A fitted model's guesses for real and hypothetical materials (not calculations).

When Y2WN4 in P-43m is calculated with ML-r2SCAN, the static ε_r is 17.0.
We ran ML-r2SCAN on NaSbF6 in Ia-3 and found that its static ε_r is 4.13.
When Sc2Al3In2GaO12 in P-1 is calculated with ML-r2SCAN, the static ε_r is 13.0.
When ScBi3Te6 in R-3m is calculated with ML-r2SCAN and r2SCAN+rVV10, the static ε_r is 44.5.
When Na16AlIn7B8S32 in Pmc21 is calculated with ML-r2SCAN, the static ε_r is 9.1.
When CoHf2O5 in P21/m is calculated with ML-r2SCAN+U and HSE06, the static ε_r is 16.7.
We ran ML-HSEsol on Sr2H2O in Ibam and found that its static ε_r is 10.0.
When BaLaScS4 in P21/m is calculated with ML-r2SCAN, the static ε_r is 17.0.
When RbCrP2Se4S3 in C2 is calculated with ML-r2SCAN and r2SCAN+rVV10, the static ε_r is 8.6.
We ran ML-r2SCAN on Rb3Cu3As2 in R-3m and found that its static ε_r is 11.0.
We ran ML-r2SCANh on Na6TiGe2O7 in Pm and found that its static ε_r is 8.4.
We ran ML-r2SCAN on AgScZrS4 in Imma and found that its static ε_r is 24.1.
We ran ML-r2SCAN on Mg11(ZrN2)2N6 in P42/mnm and found that its static ε_r is 14.0.
We ran ML-r2SCANh on Ga4Si3GeO12 in P-1 and found that its static ε_r is 8.9.
We ran ML-r2SCAN and r2SCAN+rVV10 on Ag2LuGaSe4 in I-4 and found that its static ε_r is 9.5.
We ran ML-r2SCAN on GdScTeO6 in P321 and found that its static ε_r is 13.7.
When Mg2ZnMoN4 in I-42m is calculated with ML-r2SCAN, the static ε_r is 11.3.
When SrMgSiCO6 in P-1 is calculated with ML-r2SCAN, the static ε_r is 8.5.
We ran ML-r2SCAN on cubic KAlO2 and found that its static ε_r is 8.9.
When Ag2CuGdO4 in P2/m is calculated with ML-r2SCAN and HSE06, the static ε_r is 12.6.
We ran ML-HSEsol on La2CuAsS5 in Cmc21 and found that its static ε_r is 33.4.
We ran ML-r2SCAN+U and PBEsol+U on ZnFe2InSe4 in I-42m and found that its static ε_r is 11.6.
When Fr3LaZrGaF13 in F-43m is calculated with ML-r2SCAN, the static ε_r is 8.4.
When Pr2GaN3 in P21 is calculated with ML-r2SCANh, the static ε_r is 28.0.
We ran ML-HSE06 on Ac2MgZrO6 in P21/c and found that its static ε_r is 28.3.
When ordered Mg0.25Zn0.75S in P-4m2 is calculated with ML-r2SCAN, the static ε_r is 8.0.
When Cu2WSe4 in I-42m is calculated with ML-r2SCAN and r2SCAN+rVV10, the static ε_r is 7.6.
We ran ML-r2SCAN and r2SCAN+rVV10 on AuClF6 in P21 and found that its static ε_r is 4.28.
We ran ML-r2SCAN on C13H17BrN2O in P21 and found that its static ε_r is 3.90.
When LiGaAl2O5 in Ima2 is calculated with ML-r2SCAN, the static ε_r is 10.5.
When CsRbCd2F6 in P4/mmm is calculated with ML-r2SCAN, the static ε_r is 9.1.
When LiB3O5 in P21 is calculated with ML-r2SCAN, the static ε_r is 6.07.